Approximate values: calculated results with some random noise added.

Here the segregation energy (from the interior of Ge) for F_i at the Si0.5Ge0.5/Ge(001) heterointerface (at a coverage of 1.55 × 10¹⁴ atoms cm⁻²) (remark: the alloy is an ordered stand-in) is given by approximate r2SCAN as -0.30 eV.
Approximate HSE06 | substitutional N on the P site at the In0.5Al0.5P/In0.5Ga0.5P(001) interface (at a coverage of 1.55 × 10¹⁴ atoms cm⁻²) | segregation energy (from the interior of In0.5Ga0.5P) | about -0.60 eV
If you need the segregation energy (from the interior of GaAs) for the Sc-for-Al or Sc-for-Ga substitution at the heterointerface of Al0.5Ga0.5As on (001)-oriented GaAs (at a coverage of 1.56 × 10¹⁴ atoms cm⁻²), approximate HSE06 gives about -0.11 eV.
With approximate HSE06, the segregation energy (from the interior of In0.25Ga0.75N) for substitutional S on the N site at the In0.25Ga0.75N/GaN(0001) interface (at a coverage of 2.85 × 10¹⁴ atoms cm⁻²) is about -0.15 eV.
Entry for the Te-for-As or Te-for-P substitution at the heterointerface of In0.5Ga0.5P on (001)-oriented GaAs (at a coverage of 1.56 × 10¹⁴ atoms cm⁻²): approximate r2SCAN segregation energy (from the interior of In0.5Ga0.5P) = about 0.0 eV.
In the case of the B-for-Ga or B-for-In substitution at the heterointerface of In0.5Ga0.5As on (001)-oriented InP (at a coverage of 0.72 × 10¹⁴ atoms cm⁻²), the segregation energy (from the interior of InP) from approximate r2SCAN is -0.11 eV.
Note that the approximate r2SCAN segregation energy (from the interior of Ge) for Ge on (001)-oriented Si0.25Ge0.75 with Zn occupying Ge or Si lattice sites at the interface (at a coverage of 0.79 × 10¹⁴ atoms cm⁻²) (remark: the alloy is an ordered stand-in) is about 0.05 eV.
Approximate r2SCAN predicts the segregation energy (from the interior of Ge) for Li_i at the GaAs/Ge(110) heterointerface (at a coverage of 1.46 × 10¹⁴ atoms cm⁻²) to be 0.04 eV.
For reference, the approximate r2SCAN segregation energy (from the interior of Al0.25Ga0.75As) for substitutional Te on the As site at the Al0.25Ga0.75As/GaAs(001) interface (at a coverage of 0.78 × 10¹⁴ atoms cm⁻²) is about -0.01 eV.
Q: What is the approximate HSE06 segregation energy (from the interior of Si) for Cl_i at the Si/Si0.75Ge0.25(001) heterointerface (at a coverage of 1.66 × 10¹⁴ atoms cm⁻²) (remark: the alloy is an ordered stand-in)? A: about -0.03 eV.
The approximate HSE06 data give the segregation energy (from the interior of In0.5Al0.5P) for S in place of P at the interface of In0.5Al0.5P on In0.5Ga0.5P(001) (1.55×10¹⁴ per cm²) as about 0.10 eV.
